{"formula": "Ga8Sb7P", "sg": "F-43m", "case": "Ga migration by the interstitial mechanism, charge: 3, path: the easiest", "xc": "ML-HSE06 on a learned potential's paths", "migration barrier [eV]": 0.69}
{"formula": "CaSeO3", "sg": "P21/c", "xc": "ML-DFT-HSE06", "predicted Eg [eV]": 5.85}
{"formula": "Fe3NiIr4Pt4", "sg": "P4mm", "xc": "ML-DFT-r2SCAN", "bulk elastic modulus [GPa]": 264}
{"formula": "V(110) on Ta3N5(110) (pseudobrookite structure)", "xc": "ML-r2SCAN+rVV10 with HSE06 band edges", "ΦBn [eV]": 0.24}